| compound | symmetry | case | theory | remark | (0/−) thermodynamic transition level above the valence band edge [eV] |
|---|---|---|---|---|---|
| BeS | F-43m | Cu on Be's site | ML-DFT-HSE06 | further charges may be stable | 1.59 |
| InMg2AgS4 | I-42m, no. 121 | nitrogen substitutional on sulfur | ML-DD-RSH-CAM | further charges may be stable | 1.60 |
| pyrite-type MgO2 | - | nitrogen substitutional on oxygen | ML-DFT-HSE06 | further charges may be stable | 3.30 |
| MgEr2Se4 | Fd-3m, no. 227 | zinc substitutional on magnesium | ML-DD-RSH-CAM | further charges may be stable; 4f levels left out | 2.98 |
| V2O3(SeO4)2 | C2/c | Mn on V's site | ML-r2SCAN with HSE06 band edges | further charges may be stable | 2.84 |
| SnB4O7 | Pmn2_1, no. 31 | nitrogen substitutional on oxygen | ML-DD-RSH-CAM | further charges may be stable | 1.61 |
| SnFe4Se7 | Pc, no. 7 | magnesium substitutional on iron | ML-r2SCAN+rVV10 with HSE06 band edges | further charges may be stable | 0.54 |
| ScAgMgS3 | P2_1/m, no. 11 | silver monovacancy | ML-r2SCAN with HSE06 band edges | further charges may be stable | 0.06 |
| Ga4Si3As3P5 | P2_1, no. 4 | phosphorus self-interstitial | ML-DFT-HSE06 | further charges may be stable | 1.01 |
| In2BaSe4 | Fddd, no. 70 | nitrogen substitutional on selenium | ML-DFT-HSE06 | further charges may be stable | 0.93 |
| Mg5CdO6 | C2/m | Co on Mg's site | ML-DFT-HSE06 | further charges may be stable | 4.21 |
| MgAl2SiN4 | I-42m | Pd on Mg's site | ML-r2SCAN with HSE06 band edges | further charges may be stable | 3.03 |